Properties predicted by machine learning for real and hypothetical materials:

Compound; Space group; Functional; Result
InMnYO5; #55; ML-HSE06; electronic permittivity 4.91
Pd3Sn on ZnO(0001); -; ML-r2SCAN; interface energy 1.21 J/m²